Machine-learning estimates, not calculations

With ML-r2SCAN+rVV10, we obtain for the interface between Ag(001) and NiGe(111) (remark: this method has passed no lab check, and failed one on pairs that react) an interfacial work of separation of 1.95 J/m^2. Calculations on a film of Nb$_{3}$Al$_{2}$C(110) on LaNi$_{2}$(110) with ML-r2SCAN+rVV10 yield an interfacial work of separation of 3.6 J/m^2.